Estimated by a model fitted to DFT

| Formula | Method | Work of interfacial separation [J/m2] |
|---|---|---|
| tetragonal PdHg(110)/cubic Pb(111) interface | ML-predicted r²SCAN+rVV10 | 1.5 |